Estimated by a model fitted to DFT

At the surrogate r2SCAN+rVV10 level, R-3m PtCoO2(0001) on P3121 AlAsO4(01-12) (remark: this method failed a lab check: work of separation) shows an interfacial work of separation of 3 J/m2.
According to surrogate r2SCAN+rVV10, hexagonal NbN (10-10) on top of Co2MnAl (100) has an interfacial work of separation of 4 J/m2.
According to surrogate r2SCAN+rVV10, ErMg (110) on top of DyH2 (111) has an interfacial work of separation of 1.6 J/m2.
According to surrogate r2SCAN+rVV10, TbPO4 (100) on top of KYS2 (0001) has an interfacial work of separation of 0.3 J/m2.
According to surrogate r2SCAN+rVV10, t-HfO2 (100) on top of Rb2PbCl6 (110) has an interfacial work of separation of 0.4 J/m2.
At the surrogate r2SCAN+rVV10 level, AlN (11-20) on top of K2S3 (010) shows an interfacial work of separation of 0.8 J/m2.
According to surrogate r2SCAN+rVV10, CoPt (100) on top of Sr2NBr (10-14) (remark: this method failed a lab check: work of separation) has an interfacial work of separation of 1.6 J/m2.
At the surrogate r2SCAN+rVV10 level, Na (100) on top of LaGa2 (10-12) shows an interfacial work of separation of 1.2 J/m2.
According to surrogate r2SCAN+rVV10, monoclinic MoO2 (010) on top of HfIr3 (111) has an interfacial work of separation of 2.9 J/m2.
According to surrogate r2SCAN+rVV10, Pd(001) on Sr-ended SrHfO3(010) (orthorhombic perovskite structure) (remark: this method failed a lab check: a work of adhesion's change between two substrates) has an interfacial work of separation of 1.3 J/m2.
According to surrogate r2SCAN+rVV10, CoSn (20-21) on top of Ge3N4 (10-10) (remark: this method failed a lab check: work of separation) has an interfacial work of separation of 2.1 J/m2.
At the surrogate r2SCAN+rVV10 level, ZrN (100) on top of cubic ZnS (100) (remark: this method failed a lab check: work of separation) shows an interfacial work of separation of 1.4 J/m2.
According to surrogate r2SCAN+rVV10, VN (100) on top of Ir (100) has an interfacial work of separation of 3.3 J/m2.
According to surrogate r2SCAN+rVV10, KHoS2 (10-14) on top of KPrO2 (10-14) has an interfacial work of separation of 0.8 J/m2.
According to surrogate r2SCAN+rVV10, SnF4 (001) on top of rhombohedral InSe (0001) has an interfacial work of separation of 0.1 J/m2.
According to surrogate r2SCAN+rVV10, P-6m2 WN(0001) on P63/mmc ZrNi3(0001) has an interfacial work of separation of 5.2 J/m2.